## a-Si51Ge32Se17
ML-r2SCAN results
remark: a learned potential made the glass
zero-frequency dielectric constant: 15.6

## CrLi6Mg3O12Si2 in P1
ML-r²SCAN+U results
formation energy: -2.70 eV atom⁻¹

## Mg7Pb3Si in C2/m
ML-r2SCAN results
formation energy: -0.06 eV atom⁻¹

## CrMn2O11V3 in C2/c
ML-r²SCAN+U results
average electron effective mass: 5.8 m_0

## CMgPdRh2 in I-42m
ML-r2SCAN results
bulk modulus B: 191 GPa

## Al8MoZr3 in R3m, (11-20) face
ML-r2SCAN results
surface energy: 1.66 J/m^2

## GaPt on amorphous HfO2
ML-r2SCAN results
remark: a learned potential made the glass; this method failed a lab check
Φ_m,eff: 4.17 eV

## Sr2Ni2B4Se5O5 in R-3
ML-PBE0 results
estimated E_gap: 3.01 eV

## InGaAs (In fraction 0.375)/CdS heterostructure (substrate: GaAs(001))
ML-HSE06 with spin–orbit coupling results
remark: this method failed a lab check
valence band offset ΔE_v (positive if lower in CdS): 1.47 eV

## Mg3Sr6Zn in P2_1/m, (010) face
ML-r2SCAN results
surface energy: 0.49 J/m^2

## Cu5InO4 in P21/c
ML-r²SCAN+rVV10 results
formation energy: -0.80 eV atom⁻¹

## Ce(001)/rutile-structured TiO2(101) interface
ML-r²SCAN+rVV10 results
remark: this method failed a lab check
interface separation energy: 2.50 J/m^2